# Properties predicted by machine learning for real and hypothetical materials

Calculations on Ra6Dy7HoO18 [P1, #1] with ML-r2SCAN shifted to the HSE06 gap yield a static refractive index n(0) of 1.96.
Calculations on Ni5SiO4(AlO3)2 [Pmc2_1, #26] with ML-r2SCAN+U shifted to the HSE06 gap yield a static refractive index n(0) of 1.93.
Calculations on spessartine garnet Mn3Al2Si3O12 with ML-r2SCAN+U shifted to the HSE06 gap yield a static refractive index n(0) of 1.76.
Calculations on Sr2CoIrO6 [P2_1/c, #14] with ML-r2SCAN+U shifted to the HSE06 gap yield a static refractive index n(0) of 2.72.
With ML-r2SCAN shifted to the HSE06 gap, we obtain for SrVF7 [P21/m] a static refractive index n(0) of 1.72.
With ML-r2SCAN+rVV10 shifted to the HSE06 gap, we obtain for Na2TlCsCl6 [R-3] a static refractive index n(0) of 1.67.
Calculations on Fe2BeO4 [Cmce] with ML-r2SCAN shifted to the HSE06 gap yield a static refractive index n(0) of 2.21.
Calculations on AcNbO4 [I4_1/amd, #141] with ML-r2SCAN+rVV10 shifted to the HSE06 gap yield a static refractive index n(0) of 1.89.
With ML-r2SCAN shifted to the HSE06 gap, we obtain for Tl2TiO5 [Cmcm, #63] a static refractive index n(0) of 2.27.
Calculations on La3Y3ReH7Br12Cl6 [P-6m2, #187] with ML-r2SCAN+rVV10 shifted to the HSE06 gap yield a static refractive index n(0) of 1.98.
With ML-r2SCAN shifted to the HSE06 gap, we obtain for CaZr2Be2Si2PoRu2 [P2_1, #4] a static refractive index n(0) of 4.02.
Calculations on C6H14N8NiS2 [P2_1/c, #14] with ML-r2SCAN+rVV10 shifted to the HSE06 gap yield a static refractive index n(0) of 1.75.
Calculations on Fr6Pa2ZnCu3O12 [P4_1, #76] with ML-r2SCAN shifted to the HSE06 gap yield a static refractive index n(0) of 1.97.
With ML-r2SCAN shifted to the HSE06 gap, we obtain for ordered Cs0.5Na0.5H [I-42d, #122] a static refractive index n(0) of 1.68.
With ML-r2SCAN shifted to the HSE06 gap, we obtain for Cs2PdF6 [Cmce, #64] a static refractive index n(0) of 1.61.
With ML-r2SCAN+rVV10 shifted to the HSE06 gap, we obtain for In2Te2O [Cc] a static refractive index n(0) of 2.78.
Calculations on Sc2(SO3)(SO4)(TeO3) [P-1, #2] with ML-r2SCAN shifted to the HSE06 gap yield a static refractive index n(0) of 1.78.
With ML-r2SCAN+rVV10 shifted to the HSE06 gap, we obtain for CsCaMnF4 [P6_3/m, #176] a static refractive index n(0) of 1.541.
With ML-r2SCAN shifted to the HSE06 gap, we obtain for Bi4Ti3O12 [I-43d] a static refractive index n(0) of 2.11.
Calculations on Cs2SeBr4 [I4/mmm, #139] with ML-r2SCAN+rVV10 shifted to the HSE06 gap yield a static refractive index n(0) of 1.92.
Calculations on CsK5H6 [C2/m] with ML-r2SCAN+rVV10 shifted to the HSE06 gap yield a static refractive index n(0) of 1.62.
With ML-r2SCAN shifted to the HSE06 gap + SOC, we obtain for Ba2MgSe3 [Immm, #71] a static refractive index n(0) of 2.29.
With ML-r2SCAN+rVV10 shifted to the HSE06 gap, we obtain for KCeNaSe3 [P2_1/m, #11] a static refractive index n(0) of 2.36.
Calculations on InGe2I5 [I4/mcm, #140] with ML-r2SCAN+rVV10 shifted to the HSE06 gap yield a static refractive index n(0) of 2.87.
With ML-r2SCAN+rVV10 shifted to the HSE06 gap, we obtain for Si2Se3 [P3112] a static refractive index n(0) of 2.52.
With ML-r2SCAN+rVV10 shifted to the HSE06 gap, we obtain for RbScS2 [R-3m, #166] a static refractive index n(0) of 2.25.
Calculations on K2Cd2Sn2O7 [P-31m, #162] with ML-r2SCAN shifted to the HSE06 gap yield a static refractive index n(0) of 1.89.
With ML-r2SCAN shifted to the HSE06 gap, we obtain for La15YSi24O72 [P1, #1] a static refractive index n(0) of 1.73.
Calculations on Li2MgMo2O8 [P-1, #2] with ML-r2SCAN shifted to the HSE06 gap yield a static refractive index n(0) of 1.95.
With ML-r2SCAN shifted to the HSE06 gap, we obtain for Sc11Nb3O24 [P-4m2, #115] a static refractive index n(0) of 2.12.
With ML-r2SCAN shifted to the HSE06 gap, we obtain for silver gallate [R3m, #160] a static refractive index n(0) of 2.24.
With ML-r2SCAN+rVV10 shifted to the HSE06 gap, we obtain for Rb2SrPaTe4 [P2/m, #10] a static refractive index n(0) of 2.25.